Machine-learning estimates, not calculations

[ML-HSE06 hybrid DFT] 4H-SiC (P63mc), Fe on Si's site next to Ti on C's site: association energy for Fe_Si^2- + Ti_C^0 -> (Fe_Si-Ti_C)^2- (positive means attraction) = 0.8 eV
[ML-estimated HSE06 hybrid DFT] HfO2 (Pca21), Cd on Hf's site next to Cu on Hf's site: association energy for Cd_Hf^2- + Cu_Hf^2- -> (Cd_Hf-Cu_Hf)^4- (positive means attraction) = -0.21 eV